tetragonal Rb2SBr4 (I4/mmm)
functional: ML-r2SCAN+rVV10 shifted to the HSE06 gap
direct contribution to the absorption coefficient at 589 nm: 0.0 per μm